Properties predicted by machine learning for real and hypothetical materials:

According to ML-HSE06, Li3CaSr3AlF14 (space group R-3m) has an electronic part of the relative permittivity (εel) of 2.08.